Calculated results with some random noise added

At the approximate HSE06 level, a nearest-neighbor pair of a Be_Si substitution and substitutional B on the C sublattice in 4H-SiC in P63mc (remark: B_C–Be_Si can rearrange into a lower defect) shows an energy lowering upon pairing, B_C(0) + Be_Si(-1) → B_C–Be_Si(-1) of 1.3 eV.

At the approximate HSE06 level, the nearest-neighbour pair of substitutional In on the Hf site and one C atom in place of a host O atom in monoclinic HfO2 shows a binding energy (positive if they attract) (C_O(-2) + In_Hf(-1) → C_O–In_Hf(-3)) of -0.21 eV.

According to approximate HSE06, S at a N site paired with S in place of one N atom in wurtzite AlN has an association energy for S_N(0) + S_N(0) + e⁻ → S_N–S_N(-1) of -0.03 eV.

According to approximate HSE06, a single As atom replacing N as a nearest neighbour of an interstitial F atom in α-GaN (remark: As_N–F_i can rearrange into a lower defect; F_i can rearrange into a lower defect) has a binding energy (positive if they attract) (Fermi level at mid-gap) of 0.19 eV.